compound & space group & system & theory & remark & result \\
\hline
Tb$_3$ONSe$_2$ & C2/m, monoclinic & $\mathrm{As_{Se}}$ & ML-r2SCAN with HSE06 band edges & further charges may be stable; 4f levels left out & ε(0/-1) − E$_v$ 1.19 eV \\
sodium (110) on a bixbyite-structured indium oxide (110) substrate & - & - & ML-r2SCAN+rVV10 with HSE06 band edges & - & n-SBH -0.54 eV \\
HoCsRb$_2$Cl$_6$ & P2$_1$/c, monoclinic & - & ML-HSE06 & 4f levels left out & predicted electronic band gap 6.76 eV \\
glassy Si$_8$As$_{29}$Te$_{50}$S$_{13}$ & - & - & ML-HSE06 & a learned potential made the glass & predicted band gap excluding tail states 1.60 eV \\
Ti2S3 & Cc & - & ML-r2SCAN & - & electron-phonon resistivity at 300 K 80 μΩ cm \\
amorphous Ge22S31Si47 & - & - & ML-r2SCAN & a learned potential made the glass & ε$_s$ 11.9 \\
ordered CdTe$_{0.25}$Se$_{0.75}$ & I$\bar{4}$2m, tetragonal & (001) slab & ML-r2SCAN+rVV10 & - & ionization potential (IP) 5.64 eV \\
Hg$_6$Zr$_6$C$_5$ & P$\bar{3}$m1, trigonal & - & ML-r2SCAN & - & predicted electronic band gap 0.00 eV \\
perovskite RhLaO$_3$ & - & $\mathrm{V_{Rh}}$ (q = 0), Rh-rich & ML-r2SCAN & - & formation enthalpy 1.70 eV \\
V$_2$CrSe$_6$ & C2/m, monoclinic & - & ML-r2SCAN & - & electron-phonon resistivity at 300 K 138 μΩ cm \\
ZnBaS$_2$ & P4$_2$/mmc, tetragonal & - & ML-r2SCAN & - & predicted electronic band gap 1.58 eV \\
Ge$_3$SbP$_3$ & Pnma, orthorhombic & - & ML-HSE06 & - & predicted electronic band gap 0.72 eV \\